Machine-learning estimates, not calculations

the cubic Au (111)/hexagonal BeO (0001)A interface was studied in estimated r²SCAN+rVV10 (remark: this method failed a lab check: work of separation), where its ideal work of separation equals 0.6 J/m^2.

Sb (0001) on Li3PO4 (110) (lithiophosphate type) was studied in estimated r²SCAN+rVV10 (remark: this method failed a lab check: a work of adhesion's change between two substrates), where its ideal work of separation equals 0.2 J/m^2.

Within estimated r²SCAN+rVV10, the hexagonal YCu5 (10-10)/orthorhombic SrCaGe (001) interface (remark: this method failed a lab check: work of separation) is found to have an ideal work of separation of 1.7 J/m^2.

Within estimated r²SCAN+rVV10, the cubic YMg (111)/tetragonal Zr2Ni (110) interface is found to have an ideal work of separation of 3.2 J/m^2.

the cubic TaIr3 (110)/tetragonal TaP (103) interface was studied in estimated r²SCAN+rVV10, where its ideal work of separation equals 4.3 J/m^2.

Within estimated r²SCAN+rVV10, Fm-3m Co2FeAl(100) on P63/mmc Ti2GaC(0001) is found to have an ideal work of separation of 4.9 J/m^2.

the monoclinic AlNbO4 (20-1)/cubic RbI (100) interface was studied in estimated r²SCAN+rVV10, where its ideal work of separation equals 0.2 J/m^2.

Within estimated r²SCAN+rVV10, I4/mcm Cr5B3(112) on P63mc ZnO(10-10) (remark: this method failed a lab check: work of separation) is found to have an ideal work of separation of 2.5 J/m^2.

the tetragonal Nb5Se4 (100)/tetragonal Nb5Si3 (100) interface was studied in estimated r²SCAN+rVV10, where its ideal work of separation equals 2 J/m^2.

Within estimated r²SCAN+rVV10, the tetragonal Pt2Si (101)/cubic MgCu2 (100) interface is found to have an ideal work of separation of 2.8 J/m^2.

the cubic ThN (100)/orthorhombic Nb2B3 (010) interface was studied in estimated r²SCAN+rVV10, where its ideal work of separation equals 2.3 J/m^2.

P42/nmc ZrO2(001) on Pnma GeS(100) was studied in estimated r²SCAN+rVV10, where its ideal work of separation equals 0.3 J/m^2.

V(110) on Ti-ended Ti5Si3(10−11) (Mn5Si3 structure) was studied in estimated r²SCAN+rVV10 (remark: this method has passed no lab check, and failed one on pairs that react), where its ideal work of separation equals 4.2 J/m^2.

the tetragonal MnGa (001)/orthorhombic W2C (010) interface was studied in estimated r²SCAN+rVV10, where its ideal work of separation equals 4.6 J/m^2.

Within estimated r²SCAN+rVV10, R-3m PtTe(0001) on Fm-3m Th(111) is found to have an ideal work of separation of 1.9 J/m^2.

the hexagonal SrPd5 (10-10)/trigonal Mg4Ta2O9 (0001) interface was studied in estimated r²SCAN+rVV10 (remark: this method failed a lab check: work of separation), where its ideal work of separation equals 1 J/m^2.